Machine-learned estimates follow: all values approximate what the named method would give, and none is a calculation or measurement. Some random noise has been added.

[estimated r²SCAN] The film-substrate work of separation (including relaxation, with the impurity remaining on the surface where it is more stable) for a layer of In (101) on a substrate of TaN-terminated Ta2N (-12-11) with H impurities at 2.9e14 cm⁻² sandwiched between them (remark: not checked against measurements) is 1.9 J m-2.
We report the estimated HSE06 cumulative binding energy for the SiGa3V cluster in α-Ge (remark: all defects neutral) as 1.42 eV.
This section concerns the Hf/Ge (110) interface with an extra H atom between lattice sites (remark: an idealized interface), whose segregation energy per dopant atom in estimated r²SCAN is -2.14 eV.
Property: binding energy (positive if they attract) (between neutral defects); system: a cobalt–tantalum defect pair (CoZr–TaSi) in ZrSiO₄ (I4₁/amd); estimated HSE06 value: about 4.7 eV.
Based on estimated HSE06, the E_bind (energy released on pairing) for neutral pair from neutral constituents for a defect pair of a Re atom occupying a Ga lattice site and a H atom occupying a Sb lattice site in zinc-blende GaSb is estimated at about 1.74 eV.
For Sn (100) on Co-terminated CoSi (111) with Zr at a coverage of 1/2 ML trapped beneath the film (remark: this method has passed no lab check, and failed one on pairs that react), the relaxed separation energy per unit area expected from estimated r2SCAN+rVV10 is 2.6 J m-2.
The short answer is that the estimated HSE06 binding energy (positive if they attract) (between neutral defects) for Ga on Si's site next to interstitial Co in zinc-blende SiGe (F-43m, an ordered alloy) is 0.98 eV.
The relaxed separation work that estimated r²SCAN assigns to Pb (001) on RuSi (110) with B at an areal density of 4.9 nm^-2 where the two meet (remark: not checked against measurements) is 1.07 J m-2.
If you need the pair binding energy for neutral pair from neutral constituents (energy released on pairing) for tellurium on the nitrogen site paired with arsenic on the nitrogen site (Te$_{\mathrm{N}}$–As$_{\mathrm{N}}$) in beta-trisilicon tetranitride, estimated HSE06 gives about 0.45 eV.
If you need the film-substrate work of separation (including relaxation, with the impurity remaining on the surface where it is more stable) for In (101)/MgB2 (10-11) with 4.4 atoms of S per square nanometre between film and substrate (remark: not checked against measurements), estimated r²SCAN gives 0.8 J m-2.
Estimated r²SCAN puts the work of separation (relaxed, with the impurity staying on whichever surface gives the lower energy) for an overlayer of NiAl (110) on YF3 (010) with F at a coverage of 0.12 ML at the buried interface (remark: not checked against measurements) at 0.2 J m-2.
The binding energy for neutral pair from neutral constituents (isolated defects minus complex) for interstitial Cu next to interstitial H in diamond cubic Si (Fd-3m), according to estimated HSE06, is 1.2 eV.
What does estimated r²SCAN give for the bulk-to-interface transfer energy (dopant energy at the best interface site minus that in the semiconductor) of the ZrSi2/Ge (110) heterointerface hosting an interstitial S atom (remark: an idealized interface)? about -3.54 eV.
The stepwise interstitial binding energy that estimated HSE06 assigns to an extra Co atom between lattice sites trapped by a vacancy decorated with one In on adjacent substitutional sites in germanium (Ge) (remark: all defects neutral) is 2.45 eV.
This section concerns the C interstitial at the Ge (111) face beneath a layer of Ag (remark: an idealized interface), whose interfacial segregation energy in estimated r²SCAN is -1.4 eV.
If you need the binding energy Eb (neutral defects, positive means attraction) for the Ti(i)-C(N) complex in beta-Si3N4, estimated HSE06 gives 4.4 eV.
The segregation energy per atom (most stable interface position minus a position inside the semiconductor) that estimated r²SCAN assigns to the Ga_Ge substitutional defect at the ZrSi2/Ge (111) interface (remark: an idealized interface) is -0.7 eV.
In the case of the vacancy-dopant cluster Al2V in germanium (Ge) after capturing the Mo interstitial, the attachment energy (one extra neutral interstitial joining a neutral cluster, positive if bound) from estimated HSE06 is 2.76 eV.
